Estimates from a network trained on simulations for materials that may not exist (not calculations):

* As2CsNaO6Zr in I-4, no. 82: ML-r2SCAN static permittivity 9
* Sr3AlN3 in P21/c: ML-r2SCAN static permittivity 20
* Al2Li2O6Si in C222, no. 21: ML-r2SCAN static permittivity 5.8
* AgO6PSc2 in Pna2_1, no. 33: ML-r2SCAN and HSE06 static permittivity 14
* SrNd2Mn3C2O13 in P63/m: ML-r2SCAN+U and HSE06 static permittivity 15
* ZrO(SeO3) in Pnma: ML-r2SCAN+D4 static permittivity 13
* Ta2VB3O12 in I41/amd: ML-r2SCAN static permittivity 19
* C18H15BrNO3P in P-1, no. 2: ML-r2SCANh static permittivity 3.8
* CaTe2O7 in Imma: ML-r2SCANh static permittivity 12
* GaNiO3 in P-1, no. 2: ML-r2SCAN+U and HSE06 static permittivity 14
* spinel AgCr4InS8: ML-r2SCAN and HSE06 static permittivity 10
* Cu2Mn2N4O2Th in Pmn2_1, no. 31: ML-r2SCAN+U and HSE06 static permittivity 24
* CrMgMnO5 in I4/m, no. 87: ML-r2SCAN+U and HSE06 static permittivity 12
* CoMgO6Sr3 in C2/c, no. 15: ML-r2SCAN+U and HSE06 static permittivity 12
* LaGa26As27 in F-43m: ML-r2SCAN and r2SCAN+rVV10 static permittivity 14
* ordered Sr2ScAl0.5In0.5Se5 in P-1, no. 2: ML-r2SCAN and r2SCAN+rVV10 static permittivity 16
* B2CaMoO6 in R-3, no. 148: ML-r2SCAN+U and HSE06 static permittivity 10
* F4Rh2S in R-3m, no. 166: ML-r2SCAN+U and HSE06 static permittivity 7
* O6Pt2Sn in C2/m, no. 12: ML-r2SCAN and r2SCAN+rVV10 static permittivity 10
* CuInO2 in P6_3/mmc, no. 194: ML-r2SCAN static permittivity 8
* S6Sr2TaTl in P2_1/c, no. 14: ML-r2SCAN static permittivity 54
* Cs2Sc2O(AsO4)2 in P-1: ML-r2SCAN static permittivity 9
* CCo2O8V2 in P-3, no. 147: ML-r2SCAN static permittivity 9
* ordered CaSiAs1.5P0.5 in C2, no. 5: ML-r2SCAN static permittivity 18
* AgLiSe4W in P31m, no. 157: ML-r2SCAN and r2SCAN+rVV10 static permittivity 7
* Al2Hf2Ra2S7Se2 in P2_1/m, no. 11: ML-r2SCAN static permittivity 18
* BeCdS2 in I-42d, no. 122: ML-r2SCAN static permittivity 9
* Li16S11V3 in R-3m, no. 166: ML-r2SCAN and r2SCAN+rVV10 static permittivity 10
* Bi2Te3 in Pnma, no. 62: ML-HSE06+D3 static permittivity 67
* SrTeI6 in P-43m: ML-r2SCAN static permittivity 12
* Ag2CrF6K in Fm-3m, no. 225: ML-r2SCAN+U and HSE06 static permittivity 10
* O3Yb2 in Amm2, no. 38: ML-PBE0 static permittivity 16